NbMn4Cu31(0001) slab (P3m1, #156) by ML-r2SCAN meta-GGA → work function φ 4.69 eV